Neural-network predictions for possibly hypothetical materials:

[ML-r2SCAN+rVV10] amorphous Hf64Lu23Al13 oxide (remark: a learned potential made the glass): Young's modulus = 142 GPa
[ML-DFT-r2SCAN] B₈Co₈₄Si₈ glass (remark: a learned potential made the glass; the modulus is about 15% above a fully relaxed glass's): Young's modulus = 163 GPa
[ML-r2SCAN+rVV10] amorphous Ta57Ba22Ag12Ga9 oxide (remark: a learned potential made the glass): Young's modulus = 70 GPa
[ML-r2SCAN+rVV10] amorphous Hf54Ta36Ba10 oxide (remark: a learned potential made the glass): Young's modulus = 111 GPa
[ML-r2SCAN+rVV10] Ti₀.₆Si₀.₄O₂ glass (remark: a learned potential made the glass): Young's modulus = 82 GPa
[ML-r2SCAN+rVV10] Hf₀.₈₂Mg₀.₁Zr₀.₀₈O₁.₉ glass (remark: a learned potential made the glass): Young's modulus = 149 GPa
[ML-DFT-r2SCAN] amorphous Ta83Te17 (remark: a learned potential made the glass; the modulus is about 15% above a fully relaxed glass's): Young's modulus = 112 GPa
[ML-r2SCAN+rVV10] Bi₀.₆₄W₀.₂₉Ti₀.₀₇O₁.₉₇ glass (remark: a learned potential made the glass): Young's modulus = 44.9 GPa